ML-r2SCAN+rVV10 predicts that orthorhombic Tb6Sb2AsSe3 (Cmme) has a resistivity–mean free path product along the best axis of 21.9 ×10⁻¹⁶ Ω m².
ML-DFT-r2SCAN predicts that tetragonal Zn5ZrMg5Ca (P4/mmm) has an interband part of Im ε(ω) at a photon energy of 5 eV of 3.70.
ML-DFT-r2SCAN gives monoclinic Sn3AgBa (P2/m) a single-crystal elastic constant C13 of 31 GPa.
ML-DFT-r2SCAN predicts that Cs4Ca2Cd4SnS9 (P21/c) has a band gap Eg neglecting spin-orbit coupling (r2SCAN) of 2.39 eV.
ML-r2SCAN shifted to the HSE06 gap predicts that monoclinic Cs2H6TeO6Br2 (P2_1/c) has a refractive index at 589 nm of 1.70.
ML-DFT-r2SCAN gives orthorhombic BiGa3 (Cmmm) an atomization energy per atom with SOC of 2.31 eV/atom.
ML-DFT-r2SCAN gives tetragonal Au2PtY (I-4m2) a DOS at EF with SOC of 0.300 per eV per atom.
ML-DFT-HSE06 gives monoclinic CdMg3K4H8I4 (P2_1/m) an estimated band gap including spin-orbit coupling of 4.08 eV.
ML-DFT-r2SCAN gives Hf3Ti4Ge4 (Immm) an interband part of Im ε(ω) at a photon energy of 5 eV of 10.0.
ML-r2SCAN+rVV10 predicts that AlTiSe3 (R3m) has a vt of 2.17 km/s.
ML-DFT-r2SCAN predicts that orthorhombic IrRhCoPt (Pmmm) has a DOS at the Fermi level of 0.80 per eV per atom.
ML-DFT-r2SCAN predicts that monoclinic PbMo8Ni4Ti2Ta11 (C2/c) has a width of the hyperbolic frequency range of 0.000 eV.